These calculated values have been blurred a little, so none is exact

bixbyite In2O3, C atom occupying an O site paired with Mo substituting for In | approximate HSE06 (remark: C_O–Mo_In(+6) has rearranged away from the named sites; C_O–Mo_In(+6) may not be converged; the host may rearrange around C_O–Mo_In(+6); a level of C_O–Mo_In may be missing) | +6/+3 level, VBM-referenced: 1.5 eV
C [Fd-3m], P_C-Si_C complex | approximate HSE06 (remark: the host may rearrange around P_C–Si_C(-3)) | -1/-3 level relative to the VBM: 4.78 eV
zinc-blende BAs, V_As vacancy beside C in place of one As atom | approximate HSE06 (remark: C_As–v_As(0) can rearrange into a lower defect; at or just beyond a band edge in HSE06) | ε(+1/0) referenced to the valence band edge: -0.35 eV
monoclinic ZrO2, nearest-neighbour configuration of substitutional Si on the Zr site and N substituting for O | approximate HSE06 | E(+3/+2) − E_VBM: 2.31 eV
bixbyite Y2O3, vacant Y site | approximate HSE06 (remark: the host may rearrange around v_Y(+1)) | +1/0 level relative to the VBM: 0.26 eV
HfSiO4 [I41/amd], nearest-neighbour configuration of one H atom in an interstitial position and the O vacancy | approximate HSE06 | transition level above valence band (-1/-2): 6.14 eV
hexagonal La2O3, Ge on La's site next to Hf on La's site | approximate HSE06 (remark: the host may rearrange around Ge_La–Hf_La(0); the host may rearrange around Ge_La–Hf_La(-2)) | E(0/-2) − E_VBM: 3.75 eV
polar orthorhombic HfO2, nearest-neighbour pair of Y occupying one Hf site and the N_O substitutional defect | approximate HSE06 (remark: N_O–Y_Hf(+4) has rearranged away from the named sites; N_O–Y_Hf(+4) may not be converged) | ε(+4/+2) referenced to the valence band edge: 1.71 eV